# Approximate values from a learned model for known or invented materials (not first-principles results)

[ML-r²SCAN and HSE06] MoNb3S8Tm (space group Pnma, orthorhombic): low-frequency dielectric constant = 15
[ML-r²SCAN+rVV10] Ga7Rh2 (space group P-31m, trigonal), (2-1-11) face: E_vac − EF = 4.4 eV
[ML-r²SCAN] CuLaPt3S7Y2 (space group P4, tetragonal): enthalpy of formation = -1.4 eV/atom
[ML-HSE06] PbS4Sb2 (space group R-3m, rhombohedral), (10-14) face, from the bulk band edges: VBM depth below vacuum = 5.0 eV
[ML-r²SCAN] As3CsPt10 (space group Amm2, orthorhombic): enthalpy of formation = -0.2 eV/atom
[ML-r²SCAN+rVV10] film of YGa2(10-11) (P6/mmm) on ZnAl2O4(100) (Fd-3m), fit 2 (remark: this method failed a lab check): work of separation = 2.4 J/m2
[ML-r²SCAN+rVV10 with HSE06 band edges] film of NdHg(100) (Pm-3m) on La2SiO5(100) (P21/c) (remark: this method failed a lab check; 4f levels left out): electron barrier height = 1.2 eV
[ML-r²SCAN with HSE06 band edges] MgO5Se2 (space group Pbcn, orthorhombic), Os atom occupying an O lattice site (OsO) (remark: further charges may be stable): trap level Et − Ev (+1/0) = 2.1 eV
[ML-r²SCAN] Ge9Si (space group R3m, rhombohedral): electron band mass = 0.14 mₑ
[ML-LDA] AsPd8S7 (space group P1, triclinic): K0 = 135 GPa
[ML-r²SCAN] TaC/BeTe(001) metal-semiconductor junction: specific interface energy γi = 1.5 J/m2
[ML-r²SCAN+rVV10] BeBiGe2 (space group I-42d, tetragonal), neutral Be vacancy (VBe), at the Be-rich extreme: defect formation energy = 0.9 eV
[ML-r²SCAN] BeSe (space group P42/mnm, tetragonal), (100) face, from the bulk band edges: VBM depth below vacuum = 6.3 eV
[ML-r²SCAN] Ba18Ge2W4F3 (space group P-42m): ωp = 1.2 eV
[ML-r²SCAN] Al3B2Ca (space group P6/mmm, hexagonal): modulus of rigidity = 87 GPa
[ML-r²SCAN+rVV10] Te0.44Si0.28Sb0.17Ge0.11 glass (remark: a learned potential made the glass): elastic modulus (E) = 28 GPa
[ML-r²SCAN+rVV10 with HSE06 band edges] CaGeN2(110) (I-42d)/GaAs(110) (F-43m) interface: valence band discontinuity ΔEv (positive if higher in the film) = -1.2 eV
[ML-r²SCAN+rVV10 with HSE06 band edges] ZnS(110) (F-43m)/Zn3Mo2O9(10-2) (P21/m) interface: valence band discontinuity ΔEv (positive if higher in the film) = 1.2 eV
[ML-r²SCAN+U] CaFe2O4 (space group P-1, triclinic) (remark: without LO-TO splitting): ω_max(Γ) = 701 1/cm
[ML-PBEsol+SOC] MgZn5 (space group P6/mmm, hexagonal): ρ(300 K) = 9 micro-ohm cm
[ML-r²SCAN, without spin-orbit coupling, averaged at 300 K, over all directions] BrF3HRbSr3 (space group P-1, triclinic): mean hole effective mass mh* = 4 mₑ
[ML-r²SCAN+rVV10] Li-ended γ-LiAlO2-type LiAlO2(101) covered by Hf(0001) (remark: this method failed a lab check): work of separation = 1.4 J/m2
[ML-HSE06] F6MnNi (space group R-3, rhombohedral), (01-12) face, from the bulk band edges: VBM depth below vacuum = 10.6 eV
[ML-r²SCAN+rVV10] Au2S4SiSr (space group P213, cubic), (201) face, from the bulk band edges: VBM depth below vacuum = 5.9 eV
[ML-HSE06+SOC] In0.875Ga0.125As/Al0.25Ga0.75As0.8125Sb0.1875 on GaAs(001) (remark: this method failed a lab check): conduction band discontinuity ΔEc (positive if higher in the second layer) = 0.8 eV
[ML-r²SCAN+rVV10] amorphous Zn61Y20In11Te8 oxide (remark: a learned potential made the glass): density ρ = 5.7 g cm⁻³
[ML-RPBE] Sc5Se4Te (space group Immm, orthorhombic), (010) face: hydrogen adsorption energy calculated with the RPBE functional = 0.1 eV
[ML-r²SCAN] AlCu2GaS4 (space group I-4, tetragonal): lattice contribution to the thermal conductivity at 300 K (directional average, single isotope per element, r2SCAN + BTE) = 8 W/(m·K)
[ML-r²SCAN with HSE06's shift] amorphous Zr65Ti30Ta5 oxide (remark: a learned potential made the glass; this method failed a lab check): estimated optical gap E_opt from Tauc extrapolation = 4.4 eV
[ML-r²SCAN] BaN2Si (space group Cmce, orthorhombic): low-frequency dielectric constant = 15
[ML-r²SCAN] B2Ba2O5 (space group Immm, orthorhombic): mh = 2.3 mₑ
[ML-r²SCAN+U] Ni3O4 (space group P-1, triclinic): electron band mass = 1.5 mₑ